ScLaSiO5 (space group C2/c), (100) facet | an ML model of the study of adsorption in HSE06+D4 (starting from r2SCAN+rVV10's structures) | adsorption energy of O by HSE06+D4: 2.7 eV
Tc3Ta on a-HfO2 | ML-r2SCAN (remark: a learned potential made the glass; this method failed a lab check) | effective work function: 4.0 eV
a-SiO2/a-HfO2 heterostructure with a ternary oxide interlayer of 75 cation% Ba and 25 cation% Sc | ML-r2SCAN (remark: a learned potential made the glass; this method failed a lab check; the HfO2 is largely crystalline) | threshold shift: -1.13 V
KLaS2 (potassium lanthanum sulfide) (space group Cc) | ML-r2SCAN (remark: without LO-TO splitting) | highest zone-center phonon: 251 cm⁻¹
Ti3Ru on a-SiO2 | ML-r2SCAN (remark: a learned potential made the glass; this method failed a lab check) | effective work function: 3.8 eV
Ta3BC2 (space group I41/amd), neutral Ta-site vacancy, Ta-rich | ML-r2SCAN | formation energy: 3.7 eV
Cr(110)/β-silicon nitride-type Si3N4(10−10) stack | ML-r2SCAN+rVV10 (remark: this method failed a lab check) | work of separation: 3.3 J/m²
Ho8C7Se4O (space group I-4m2), (001) surface | ML-r2SCAN | work function: 4.0 eV